Neural-network predictions for materials that may not exist.

formula & theory & remark & CBO (barrier for electrons) [eV] \\
\hline
Dy₀.₇Ti₀.₃O₁.₂N₀.₃/gallium nitride interface & ML-r2SCAN with hybrid band edges & a learned potential made the glass; this method failed a lab check; 4f levels left out & 1.1 \\
Ga₀.₈Al₀.₂O₁.₅/ML tungsten disulfide interface & ML-r2SCAN with hybrid band edges & a learned potential made the glass; this method failed a lab check & 0.0 \\
Ta₀.₈Lu₀.₂O₂.₃/4H-SiC interface & ML-r2SCAN with hybrid band edges & a learned potential made the glass; this method failed a lab check & 0.4 \\
Al₀.₅B₀.₅O₀.₆N₀.₆/indium arsenide interface & ML-r2SCAN with hybrid band edges & a learned potential made the glass; this method failed a lab check & 3.9 \\
Al₀.₇Ga₀.₃O₁.₀₉N₀.₂₇/gallium nitride interface & ML-r2SCAN with hybrid band edges & a learned potential made the glass; this method failed a lab check & 1.4 \\
amorphous Sc0.6Ga0.4O1.5 on GaN & ML-r2SCAN with hybrid band edges & a learned potential made the glass; this method failed a lab check & 1.3 \\
amorphous Be2Al2O5 on 4H-SiC & ML-r2SCAN with hybrid band edges & a learned potential made the glass; this method failed a lab check & 1.5 \\
Zn₀.₇Ti₀.₃O₁.₁₁N₀.₁₂/germanium interface & ML-r2SCAN with hybrid band edges & a learned potential made the glass; this method failed a lab check & 1.3 \\